Predictions of a model fitted to DFT for known or invented materials (not simulated directly)

[ML-r²SCAN] MnFeBPt (space group P-1), (2-10) surface: surface energy γ = 1.81 J m⁻²
[ML-r2SCAN+rVV10] Be3HgSe4 (103) surface (space group #121): surface energy γ = 0.62 J m⁻²
[ML-r2SCAN+rVV10] Y6Tb4Te15 (11-1) surface (space group #12): surface energy γ = 0.53 J m⁻²
[ML-r²SCAN] Pu2YSi3Cl15 (10-10) surface (space group #166): surface energy γ = 0.06 J m⁻²